Estimates, from a fitted model

# ML-estimated energy gap [electron-volts]; ML-estimated mean atomic volume [Å³]; ML-estimated bulk modulus K [GPa]; ML-estimated dielectric constant; ML-estimated enthalpy of formation [eV/atom]
CuNbWSe$_{6}$ 1.23 23.4 29.9 10 -0.57
Si$_{2}$As$_{1.9}$P$_{0.1}$O$_{5}$ 4.13 15.94 26.7 6.4 -2.2
Pb8H6AlO4 1.33 18.67 26.9 20 -0.53
Li$_{2}$PdO$_{3}$ 1.84 9.02 106 12 -1.4
Cs$_{3}$Bi$_{1.72}$Sb$_{0.28}$Cl$_{9}$ 3.00 33.4 13.9 11 -1.6
Ce$_{0.93}$Nd$_{0.07}$O$_{1.85}$ (space group Fm$\bar{3}$m, no. 225) 3.23 13.63 196 24 -3.8
LiI$_{0.9}$Cl$_{0.1}$ 5.95 26.3 21.0 15 -1.5
In$_{0.95}$Ga$_{0.05}$N 1.01 15.17 132 13 -0.11